A fitted model's guesses for known or invented materials

Calculations on a hexagonal lanthanum(0001)/hexagonal cadmium sulfide (0001)A junction with ML-r2SCAN+rVV10 (remark: this method failed a lab check) yield a work of separation W_sep of 2.2 J m⁻².
Calculations on 2L-Zn2Au2S5 with ML-r2SCAN+rVV10 (remark: this method failed a lab check) yield an ideal work of separation of 0.35 J m⁻².
With ML-r2SCAN, we obtain for Ta4Ga2Pt2Rh in P2/c a predicted Eg of 0.0 eV.
Calculations on the Mg0.5Zn0.5Se–Al0.0625Ga0.9375As0.875Sb0.125 heterointerface, (001) orientation, at the in-plane lattice constant of GaAs with ML-HSE06 + spin-orbit coupling (remark: this method failed a lab check) yield a conduction band offset (Al0.0625Ga0.9375As0.875Sb0.125 relative to Zn0.5Mg0.5Se) of -0.2 eV.